Surrogate-model predictions

Compound, Space group, Case, Method, Remark, Ε(+5/+3) − E_V [eV]
monoclinic HfO2, P21/c, As in place of one O atom paired with Sr in place of one Hf atom, ML-HSE06, shallow levels aren't counted, 1.18